Values estimated by a neural network for possibly hypothetical materials (not first-principles results).

MnNiPd2 [I4/mmm] by ML-r²SCAN => resistivity times mean free path 11 ×10⁻¹⁶ Ω m²
Ba2VO4 [Pbam], (111) surface by ML-r2SCAN+U => tensile surface stress averaged over directions 0.3 N/m
La4Cu3MoO12(213) surface [P21/m], from the bulk band edges by ML-HSE => electron affinity 3.9 eV
LiAuF4 [I4/mcm] by ML-r2SCAN shifted to the HSE06 gap => efficiency of an ideal solar cell 0.5 μm thick by direct absorption 0 %
ErCu2As [Fm-3m] by ML-r²SCAN => density 9 g/cm³
TaTi [P21/m] by ML-r²SCAN => resistivity times mean free path along best axis 11 ×10⁻¹⁶ Ω m²
V2IrPt3Se6O6 [Amm2] by ML-r2SCAN+rVV10 => highest plasma frequency 2.6 eV
SrBeMgP [P4/nmm] by ML-r2SCAN+rVV10 => permittivity at 633 nm (ε2) 6
Cd5Ga6O14 [Cmc21] by ML-r2SCAN shifted to the HSE06 gap => onset of direct absorption at 1 per μm 2.9 eV
KLiMg4Ga2Te8 [P-42m] by ML-HSE => predicted band gap with spin-orbit coupling 1.9 eV
Ag2Mg9Mn14Te24 [Pm] by ML-DD-r2SCANH with spin-orbit coupling => excess of the least direct gap over the band gap by DD-r2SCANH 0.05 eV
Ca4Cu [I4/m] by ML-r²SCAN => cohesive energy with spin-orbit coupling 2.5 eV/atom
Y11Tl3N4O [P-4m2] by ML-r²SCAN => reflectance (450 nm) 40 %
Ag2BiAlSe4 [Pmn21] by ML-r2SCAN shifted to the HSE06 gap => birefringence at long wavelengths 0.25
SrCa3Mg8 [R3m] by ML-r²SCAN => reflectance (550 nm) 78 %
SrLaCuS3 [Pnma], for T = 300 K by ML-r²SCAN => frequency below which heat is carried (50%) 46 cm-1
CaYAl3O7 [Cmm2] by ML-r²SCAN => elastic constant (C33) 233 GPa
glassy Zn25.8Sr25.8O42.1N6.3 by ML-r2SCAN+rVV10 (remark: a learned potential made the glass) => mean bond length 2.34 Å
Ce5GeTe4 [I4/m] by ML-r2SCAN+rVV10 => elastic constant (C33) 137 GPa
Pu2Fe2O7 [R3] by ML-r2SCAN+U => Curie Weiss temperature -348 K
Sr3Zn3Mg2 [Cmcm] by ML-r²SCAN => interband ε2 (3 eV) 5.3
MgSiSn4Pd7 [R3m] by ML-r²SCAN => interband ε2 (1 eV) 32
Ni2Zn3Al7 [P-1] by ML-r2SCAN+U => elastic constant (C11) 184 GPa
Co13Ni3 [Amm2] by ML-r²SCAN => spin polarisation at Fermi level -67 %